At the ML-r²SCAN+rVV10 with HSE06 band edges level, the S_i defect in S2 Sb1 Tl1 (space group C2/c, #15) (at the chemical potential limit most favorable to the defect) (remark: further charges may be stable) shows a formation energy with Fermi level in mid gap of 0.65 eV. At the ML-DFT (r2SCAN) level, the (010) surface plane of Co-Rh compound Co2Rh (space group Cmcm, #63) shows a work function of 4.78 eV. According to ML-r²SCAN+rVV10, a film of Ru4Si3(001) on Ti(0001) (remark: this method failed a lab check) has a work of separation of 4.98 J/m². At the ML-hybrid DFT (HSE06) level, the (011) surface plane of FeVO4-II (from the bulk band edges) shows an ionization potential of 9.10 eV. At the ML-r²SCAN+rVV10 level, Al2SeS2 (space group I41md) shows a mean linear thermal expansion at 300 K of 8.5 ppm/K. At the ML-r²SCAN+U level, Ba4 Bi1 Gd1 Mo2 O12 (space group Cc, #9) shows a mean electron mass of 1.44 electron masses. At the ML-HSE06+SOC level, InP0.5625Sb0.4375/In0.25Al0.75As0.1875Sb0.8125 on In0.25Al0.75As0.5Sb0.5(001) (remark: this method failed a lab check) shows an electron barrier from the first layer into the second of 0.81 eV. At the ML-r²SCAN+rVV10 level, the Ag(111)/Li3PO4(110) interface (remark: this method failed a lab check) shows a work of separation of 0.44 J/m². At the ML model of the study of adsorption in HSE06 (starting from r²SCAN+rVV10's structures) level, the (10-11) surface plane of manganese zinc nitride Mn2ZnN (space group R3m, #160) shows an adsorption energy of CO by HSE06 of -1.21 eV. According to ML-r²SCAN+rVV10 with HSE06 band edges, a Pb(100) contact to ML MoSSe (S side down) (remark: this method failed a lab check) has an electron barrier of 0.27 eV. According to ML-HSE06+SOC, the GaAsP (68.75% P)/Zn0.375Mg0.625Se0.875Te0.125 interface, (001) orientation, at the in-plane lattice constant of GaAs (remark: this method failed a lab check) has an electron barrier from the first layer into the second of 0.07 eV. At the ML-r²SCAN with HSE06's shift level, amorphous ZrO2-Nb2O5-B2O3 (molar ratio 56.1:28.1:15.8) (remark: a learned potential made the glass; this method failed a lab check) shows a predicted Tauc gap of 4.38 eV. At the ML-r²SCAN+rVV10 with HSE06 band edges level, Zn vacancy in ZnCd3Se4 (space group Pmn21) (in the growth that favours it most) (remark: further charges may be stable) shows a formation energy with Fermi level in mid gap of 1.56 eV. At the ML-DFT (r2SCAN) level, Zn6GeSn3 (space group P21/m) shows a plasma frequency of 5.85 eV. At the ML-r²SCAN+U level, the barium strontium fluoride Ba2SrF8 (space group P2_1/c, #14) shows a hole mass of 10.5 m_e. At the ML model of a dielectric-dependent hybrid+SOC level, the β-(In0.125Ga0.875)2O3/β-(Al0.625Ga0.375)2O3 interface, (−201) orientation, at the in-plane lattice constant of β-Al0.5In0.25Ga1.25O3 (remark: this method failed a lab check) shows an electron barrier from the first layer into the second of 1.02 eV. At the ML-r²SCAN+rVV10 level, Fm-3m Au(110) on Fm-3m Au(111) (remark: this method failed a lab check) shows a work of separation of 2.34 J/m². According to ML-r²SCAN with HSE06 band edges, IrSn/c-BN(001) (remark: this method failed a lab check) has an electron barrier of 3.61 eV. At the ML-hybrid DFT (HSE06) level, F1 O5 Ti2 Tl1 (space group Pnma, #62) shows a predicted band gap of 3.28 eV. According to an ML model of a learned potential, amorphous As54S46 has a density of 3.32 g/cm³. According to ML-r²SCAN with HSE06 band edges, F on Se's site in CuZnGaSe3 (space group Cm) (in the growth that favours it most) (remark: further charges may be stable) has a formation energy with Fermi level in mid gap of 1.55 eV. According to ML-r²SCAN+rVV10, Ba3Gd4Ni2Hg6Sb12 (space group Pca21) has an energy of formation of -0.71 eV per atom. According to ML-r²SCAN on a learned potential's paths, oxygen diffusion via vacancies in Mg1 O24 Pa4 Te2 Y6 (space group P3m1, #156) (path: the easiest) has a migration barrier of 0.82 eV. At the ML-r²SCAN+rVV10 level, amorphous Nb49As28Sn23 (remark: a learned potential made the glass) shows a formation energy of -0.18 eV/atom.